# Surrogate-model predictions for real and hypothetical materials

[ML-r2SCAN with HSE06's shift] Hf17.3Zr12Al10.8O29.9N29.9 glass (remark: a learned potential made the glass; this method failed a lab check): estimated Tauc gap energy ET = 3.30 eV
[ML-r2SCAN+rVV10] IrRb5ClF (C2/c): shear modulus μ = 5.7 GPa
[ML-r2SCAN] RhSrGe2Si (I4mm): plasma frequency = 4.51 eV
[ML-r2SCAN+rVV10 with HSE06 band edges] ScPd3(100)/InN(11-20) interface (remark: this method failed a lab check): barrier height ΦBn = -0.72 eV